Values estimated by a neural network for materials that may not exist.

crystal & symmetry & system & functional & mean electron mass [m_e] \\
\hline
Lu6 O12 Te1 & R$\bar{3}$, No. 148 & - & ML-r2SCAN & 0.62 \\
Cs1 In4 O8 Rb3 & P6$_{3}$/mmc, No. 194 & - & ML-r2SCAN+rVV10 & 0.32 \\
NaBaAs & P63/mmc & - & ML-r2SCAN+rVV10 & 0.32 \\
Cs1 F1 H6 N2 & C2/c, No. 15 & - & ML-r2SCAN+rVV10 & 0.49 \\
Ag6 As3 Ge6 K14 P9 & Amm2, No. 38 & - & ML-r2SCAN+rVV10 & 0.57 \\
BaSrAg2As2 & P-3m1 & - & ML-r2SCAN+rVV10 & 0.192 \\
Hf1 Mo16 O64 Zr7 & C2/m, No. 12 & carriers: electrons & ML-HSE06 with spin-orbit coupling where it matters & 1.32 \\
C$_{15}$H$_{13}$BrO$_{4}$ & P$\bar{1}$, No. 2 & - & ML-r2SCAN+rVV10 & 8.4 \\
Gd4 O7 S3 Si2 & P1, No. 1 & - & ML-r2SCAN & 8.9 \\
Cr1 K5 O4 & Pbca, No. 61 & - & ML-r2SCAN & 1.92 \\
Br2 Ca2 F1 H1 & P$\bar{4}$m2, No. 115 & - & ML-r2SCAN+rVV10 & 0.74 \\
Rb3Y2ScS6 & C2/m & - & ML-r2SCAN+rVV10 & 0.63 \\
GdTlMoWO8 & I-4 & - & ML-r2SCAN & 2.00 \\
Br1 C4 F3 N2 O1 & P2$_{1}$/c, No. 14 & - & ML-r2SCAN+rVV10 & 5.8 \\
Bi1 Li1 Mg1 & F$\bar{4}$3m, No. 216 & - & ML-r2SCAN+rVV10 & 0.106 \\
Bi9 O26 Sn6 & P1, No. 1 & - & ML-r2SCAN & 8.6 \\